ML estimates.

formula, functional, remark, density [g/cm³]
amorphous Ga24Al18S42Se16, ML-r²SCAN+rVV10, a learned potential made the glass, 3.43
amorphous W59Pt22Co12B7 (at.%), ML-r²SCAN, a learned potential made the glass, 16.65